{"compound": "film of a-LaPO4 on ML MoSe2", "method": "ML-r²SCAN with hybrid band edges", "remark": "a learned potential made the glass; this method failed a lab check", "ΔEc (LaPO4 relative to MoSe2) [eV]": 3.20}
{"compound": "film of a-Hf0.6Y0.4O1.54N0.17 on ML MoS2", "method": "ML-r²SCAN with hybrid band edges", "remark": "a learned potential made the glass; this method failed a lab check", "ΔEc (Hf0.6Y0.4O1.54N0.17 relative to MoS2) [eV]": 2.88}
{"compound": "film of a-Y2O3 on 4H-SiC", "method": "ML-r²SCAN with hybrid band edges", "remark": "a learned potential made the glass; this method failed a lab check", "ΔEc (Y2O3 relative to 4H-SiC) [eV]": -0.21}
{"compound": "film of a-Ga0.7Zr0.3O1.65 on ML WSe2", "method": "ML-r²SCAN with hybrid band edges", "remark": "a learned potential made the glass; this method failed a lab check", "ΔEc (Ga0.7Zr0.3O1.65 relative to WSe2) [eV]": 0.16}
{"compound": "film of a-Sb0.9Ti0.1O1.55 on GaN", "method": "ML-r²SCAN with hybrid band edges", "remark": "a learned potential made the glass; this method failed a lab check", "ΔEc (Sb0.9Ti0.1O1.55 relative to GaN) [eV]": 1.10}
{"compound": "film of a-Si0.9Sc0.1O1.95 on GaN", "method": "ML-r²SCAN with hybrid band edges", "remark": "a learned potential made the glass; this method failed a lab check", "ΔEc (Si0.9Sc0.1O1.95 relative to GaN) [eV]": 4.01}
{"compound": "film of a-Ta0.7La0.3O2.2 on Si", "method": "ML-r²SCAN with hybrid band edges", "remark": "a learned potential made the glass; this method failed a lab check", "ΔEc (Ta0.7La0.3O2.2 relative to Si) [eV]": 1.07}
{"compound": "film of a-Si0.9Y0.1O1.95 on Si", "method": "ML-r²SCAN with hybrid band edges", "remark": "a learned potential made the glass; this method failed a lab check", "ΔEc (Si0.9Y0.1O1.95 relative to Si) [eV]": 2.86}
{"compound": "amorphous Zr0.9Y0.1O1.95 on Si", "method": "ML-r²SCAN with hybrid band edges", "remark": "a learned potential made the glass; this method failed a lab check", "ΔEc (Zr0.9Y0.1O1.95 relative to Si) [eV]": 1.17}
{"compound": "film of a-P2Ti2O9 on GaN", "method": "ML-r²SCAN with hybrid band edges", "remark": "a learned potential made the glass; this method failed a lab check", "ΔEc (P2Ti2O9 relative to GaN) [eV]": 1.51}
{"compound": "film of a-Sm0.8Ti0.2O1.6 on Si", "method": "ML-r²SCAN with hybrid band edges", "remark": "a learned potential made the glass; this method failed a lab check; 4f levels left out", "ΔEc (Sm0.8Ti0.2O1.6 relative to Si) [eV]": 1.56}
{"compound": "film of a-Al0.5Sr0.5O0.76N0.33 on ML WSe2", "method": "ML-r²SCAN with hybrid band edges", "remark": "a learned potential made the glass; this method failed a lab check", "ΔEc (Al0.5Sr0.5O0.76N0.33 relative to WSe2) [eV]": 2.08}
{"compound": "film of a-Ti0.9Sm0.1O1.95 on GaN", "method": "ML-r²SCAN with hybrid band edges", "remark": "a learned potential made the glass; this method failed a lab check; 4f levels left out", "ΔEc (Ti0.9Sm0.1O1.95 relative to GaN) [eV]": 0.67}
{"compound": "amorphous Ta0.5Tb0.5O1.71N0.19 on monolayer WSe2", "method": "ML-r²SCAN with hybrid band edges", "remark": "a learned potential made the glass; this method failed a lab check; 4f levels left out", "ΔEc (Ta0.5Tb0.5O1.71N0.19 relative to WSe2) [eV]": 1.49}
{"compound": "film of a-Si0.8Ga0.2O1.9 on InAlAs2", "method": "ML-r²SCAN with hybrid band edges", "remark": "a learned potential made the glass; this method failed a lab check", "ΔEc (Si0.8Ga0.2O1.9 relative to InAlAs2) [eV]": 2.40}
{"compound": "amorphous Sc0.8Ti0.2O1.6 on monolayer WS2", "method": "ML-r²SCAN with hybrid band edges", "remark": "a learned potential made the glass; this method failed a lab check", "ΔEc (Sc0.8Ti0.2O1.6 relative to WS2) [eV]": 1.75}
{"compound": "film of a-Tb0.7Lu0.3O1.09N0.27 on InGaSb2", "method": "ML-r²SCAN with hybrid band edges", "remark": "a learned potential made the glass; this method failed a lab check; 4f levels left out", "ΔEc (Tb0.7Lu0.3O1.09N0.27 relative to InGaSb2) [eV]": 2.29}
{"compound": "film of a-Be0.8La0.2O1.5 on InSb", "method": "ML-r²SCAN with hybrid band edges", "remark": "a learned potential made the glass; this method failed a lab check", "ΔEc (Be0.8La0.2O1.5 relative to InSb) [eV]": 3.97}
{"compound": "film of a-La0.8Sc0.2O1.09N0.27 on 4H-SiC", "method": "ML-r²SCAN with hybrid band edges", "remark": "a learned potential made the glass; this method failed a lab check", "ΔEc (La0.8Sc0.2O1.09N0.27 relative to 4H-SiC) [eV]": -0.09}
{"compound": "film of a-Tm2O3 on Ge", "method": "ML-r²SCAN with hybrid band edges", "remark": "a learned potential made the glass; this method failed a lab check; 4f levels left out", "ΔEc (Tm2O3 relative to Ge) [eV]": 2.61}
{"compound": "film of a-La0.7Sc0.3O1.5 on Si", "method": "ML-r²SCAN with hybrid band edges", "remark": "a learned potential made the glass; this method failed a lab check", "ΔEc (La0.7Sc0.3O1.5 relative to Si) [eV]": 1.82}
{"compound": "amorphous Nb0.9Hf0.1O2.45 on Ge", "method": "ML-r²SCAN with hybrid band edges", "remark": "a learned potential made the glass; this method failed a lab check", "ΔEc (Nb0.9Hf0.1O2.45 relative to Ge) [eV]": 1.10}
{"compound": "film of a-Sc0.9Ta0.1O1.6 on InP", "method": "ML-r²SCAN with hybrid band edges", "remark": "a learned potential made the glass; this method failed a lab check", "ΔEc (Sc0.9Ta0.1O1.6 relative to InP) [eV]": 2.52}
{"compound": "film of a-Ta0.9Be0.1O2.35 on ML MoTe2", "method": "ML-r²SCAN with hybrid band edges", "remark": "a learned potential made the glass; this method failed a lab check", "ΔEc (Ta0.9Be0.1O2.35 relative to MoTe2) [eV]": 0.50}
{"compound": "film of a-LuLaO3 on Ge", "method": "ML-r²SCAN with hybrid band edges", "remark": "a learned potential made the glass; this method failed a lab check", "ΔEc (LuLaO3 relative to Ge) [eV]": 2.82}
{"compound": "film of a-Mg0.8Hf0.2O1.2 on GaN", "method": "ML-r²SCAN with hybrid band edges", "remark": "a learned potential made the glass; this method failed a lab check", "ΔEc (Mg0.8Hf0.2O1.2 relative to GaN) [eV]": 1.24}
{"compound": "amorphous Si0.6P0.4O1.6N0.4 on GaSb", "method": "ML-r²SCAN with hybrid band edges", "remark": "a learned potential made the glass; this method failed a lab check", "ΔEc (Si0.6P0.4O1.6N0.4 relative to GaSb) [eV]": 3.80}
{"compound": "film of a-Te0.9Tb0.1O1.95 on ML WS2", "method": "ML-r²SCAN with hybrid band edges", "remark": "a learned potential made the glass; this method failed a lab check; 4f levels left out", "ΔEc (Te0.9Tb0.1O1.95 relative to WS2) [eV]": 0.62}
{"compound": "film of a-Dy0.9Al0.1O1.09N0.27 on 4H-SiC", "method": "ML-r²SCAN with hybrid band edges", "remark": "a learned potential made the glass; this method failed a lab check; 4f levels left out", "ΔEc (Dy0.9Al0.1O1.09N0.27 relative to 4H-SiC) [eV]": -0.10}
{"compound": "amorphous Be0.8Al0.2O1.1 on monolayer MoS2", "method": "ML-r²SCAN with hybrid band edges", "remark": "a learned potential made the glass; this method failed a lab check", "ΔEc (Be0.8Al0.2O1.1 relative to MoS2) [eV]": 3.52}
{"compound": "film of a-Dy0.9Zr0.1O1.55 on GaN", "method": "ML-r²SCAN with hybrid band edges", "remark": "a learned potential made the glass; this method failed a lab check; 4f levels left out", "ΔEc (Dy0.9Zr0.1O1.55 relative to GaN) [eV]": 1.32}
{"compound": "film of a-Ga0.8In0.2O1.29P0.14 on 4H-SiC", "method": "ML-r²SCAN with hybrid band edges", "remark": "a learned potential made the glass; this method failed a lab check", "ΔEc (Ga0.8In0.2O1.29P0.14 relative to 4H-SiC) [eV]": -1.32}